formula	space group	theory	result
cubic CsPtBi3(110) surface	Pm-3m	ML-DFT (r2SCAN)	electron work function 3.27 eV
tetragonal NaBrF4 (sodium tetrafluorobromate(III))	I4/mcm	ML-hybrid DFT (HSE06)	predicted electronic band gap 4.93 eV
tetragonal Yb3ZnGe6Ir6Pd3	P4/mmm	ML-DFT (r2SCAN)	predicted electronic band gap 0.00 eV
hexagonal Li8O	P-6m2	ML-DFT (r2SCAN)	G 8.9 GPa